Compound; Symmetry; Functional; Heat of formation [eV per atom]
Sn2SeO3; #6; ML-r²SCAN+rVV10; -1.46
ScNbCO; P4/nmm; ML-DFT (r2SCAN); -1.84
K8LiTe; #156; ML-vdW-DF-cx; -0.29
K3Y2AcSe6; #2; ML-r²SCAN+rVV10; -2.04
SrYGa3O7; Cmm2; ML-DFT (r2SCAN); -2.69
Mn5Pd2C3; #167; ML-DFT (PBEsol); 0.03
HfBr3Ge2; #164; ML-DFT (r2SCAN); -0.85
AcPd2Pb; #51; ML-DFT (r2SCAN); -0.73
ScAsP; P4/nmm; ML-r²SCANh; -1.00
MgZr2N; #164; ML-DFT (r2SCAN); -0.97
ScCoIrAl; F-43m; ML-DFT (r2SCAN); -0.79
CaHfBiHIr6; #123; ML-DFT (r2SCAN); -0.37